Estimates from a network trained on simulations (not simulated directly).

ML-HSE06 run on Sb2S3 [Pnma, #62], (101) slab, from the bulk band edges finished: ionization energy = 6.16 eV
ML-r²SCAN run on Ca2YbAsO6 [P2_1/c, #14], (010) slab, from the bulk band edges finished: ionization energy = 6.16 eV
ML-r²SCAN run on aluminum copper bismuth oxide (Al2Cu2Bi2O7) [C2/m, #12], (001) slab, from the bulk band edges finished: ionization energy = 4.33 eV
ML-r²SCAN run on Ba3GeO4 [Pmn2_1, #31], (011) slab, from the bulk band edges finished: ionization energy = 2.97 eV
ML-HSE06 run on Ca3Co(CN)3 [P6_3/m, #176], (10-10) slab, from the bulk band edges finished: ionization energy = 3.14 eV
ML-r²SCAN run on ordered Cs1.5K1.5In2P3O12 [C2/c, #15], (010) slab, from the bulk band edges finished: ionization energy = 6.27 eV
ML-HSE06 run on NiPdO3 [R-3], (01-12) surface, from the bulk band edges finished: ionization energy = 7.13 eV
ML-r²SCAN run on rubidium europium fluoride (RbEu2F7) [Cmmm, #65], (021) slab, from the bulk band edges finished: ionization energy = 7.11 eV
ML-HSE06 run on H11C5NClO4 [R3, #146], (2-1-16) slab, from the bulk band edges finished: ionization energy = 7.55 eV
ML-HSE06 run on magnesium tantalum nitride (Mg2TaN3) [P2_1/c, #14], (100) slab, from the bulk band edges finished: ionization energy = 4.62 eV
ML-HSE06 run on ordered Cd0.5Hg0.5Te0.25Se0.75 [C2, #5], (101) slab, from the bulk band edges finished: ionization energy = 5.82 eV
ML-r2SCAN+rVV10 run on potassium phosphide (KP) [P2_12_12_1, #19], (011) slab, from the bulk band edges finished: ionization energy = 1.92 eV
ML-r2SCAN+rVV10 run on cesium potassium platinum selenide (CsKPtSe2) [Imm2, #44], (130) slab, from the bulk band edges finished: ionization energy = 3.79 eV
ML-HSE06 run on Cs4GeSb2Te [I-42m], (110) surface, from the bulk band edges finished: ionization energy = 2.72 eV
ML-HSE06 run on calcium praseodymium gadolinium oxide (CaPrGdO4) [P4/nmm, #129], (111) slab, from the bulk band edges (remark: 4f levels left out) finished: ionization energy = 5.44 eV
ML-r²SCAN run on barium vanadium oxide (BaV2O6) [C2/m, #12], (010) slab, from the bulk band edges finished: ionization energy = 6.97 eV